ML-r2SCAN+rVV10 predicts that face-centered cubic Al (111) deposited on orthorhombic Zn2SnO4 (101) [spinel (111)] (remark: this method failed a lab check) has a separation work of 1.81 J/m².